Estimates from a network trained on simulations for known or invented materials.

When Ca4PdIn [P4/mmm] is calculated with ML-r2SCAN meta-GGA, the states at the Fermi level is 0.591 per eV per atom. When orthorhombic intermetallic ThCuIn4 [Cmcm] is calculated with ML-r2SCAN meta-GGA, the states at the Fermi level is 0.393 per eV per atom. When hexagonal scandium zirconium manganese telluride Sc3Zr3MnTe2 [P-62m] is calculated with ML-r2SCAN meta-GGA, the states at the Fermi level is 0.706 per eV per atom. When tetragonal intermetallic GaYRhPd [P4mm] is calculated with ML-r2SCAN meta-GGA, the states at the Fermi level is 0.472 per eV per atom. When AuPt2Ga2 [C2/m] is calculated with ML-r2SCAN meta-GGA, the states at the Fermi level is 0.268 per eV per atom. When tetragonal intermetallic Y4InPt16Pb3 [P-42m] is calculated with ML-r2SCAN meta-GGA, the states at the Fermi level is 0.429 per eV per atom. We ran ML-r2SCAN meta-GGA on GaTaSe2 [P-6m2] and found that its states at the Fermi level is 0.394 per eV per atom. When cubic intermetallic La2YPt24Rh12 [P-43m] is calculated with ML-r2SCAN meta-GGA, the states at the Fermi level is 1.12 per eV per atom.